Rough figures, taken from calculations and perturbed at random.

Entry for a tetragonal AlInAs$_{2}$(100) [zincblende (110)]/monoclinic manganese phosphorus trisulfide (001) stack: approximate r2SCAN+rVV10 with HSE06 band edges VBM of AlInAs$_{2}$ relative to MnPS$_{3}$ = about 2.24 eV.
As for a cubic magnesium aluminate (110)/cubic strontium titanate (110) stack, the VBM of MgAl$_{2}$O$_{4}$ relative to SrTiO$_{3}$ with approximate r2SCAN+rVV10 with HSE06 band edges comes out at about -0.54 eV.
Using approximate r2SCAN+rVV10 with HSE06 band edges, we find that the VBM of Ca$_{2}$AsI relative to CdSe for a rhombohedral Ca$_{2}$AsI(0001)/hexagonal cadmium selenide (0001)A stack is about 1.6 eV.
Approximate r2SCAN+rVV10 with HSE06 band edges VBM of BN relative to BaMoO$_{4}$ for a cubic boron nitride (110)/tetragonal barium molybdate (112) stack: 1.2 eV.
Applied to an orthorhombic lanthanum yttrium oxide (001)/cubic iron monosilicide (110) stack, approximate r2SCAN+rVV10 with HSE06 band edges gives the VBM of LaYO$_{3}$ relative to FeSi as about -4.08 eV.
Result for Fm-3m Rb2Se(110) on P-4m2 AlInAs2(112) [zincblende (110)], approximate r2SCAN+rVV10 with HSE06 band edges level, VBM of Rb$_{2}$Se relative to AlInAs$_{2}$: about -1.1 eV.
The VBM of AgInTe$_{2}$ relative to BaTiO$_{3}$ for a chalcopyrite silver indium telluride (001)/orthorhombic barium titanate (100) stack, according to approximate r2SCAN+rVV10 with HSE06 band edges, is about 0.70 eV.
In the case of P-3m1 CaZn2P2(0001) on P-3m1 La2O3(0001), the VBM of CaZn$_{2}$P$_{2}$ relative to La$_{2}$O$_{3}$ from approximate r2SCAN+rVV10 with HSE06 band edges is 3.4 eV.
Within the approximate r2SCAN+rVV10 with HSE06 band edges approximation, the VBM of MgMoO$_{4}$ relative to BaO$_{2}$ for a monoclinic magnesium molybdate (110)/tetragonal barium peroxide (110) stack takes the value about -1.95 eV.
For the VBM of FeF$_{2}$ relative to TbNiSb of P42/mnm FeF2(001) on F-43m TbNiSb(100) (remark: 4f levels left out), approximate r2SCAN+rVV10 with HSE06 band edges yields -1.67 eV.
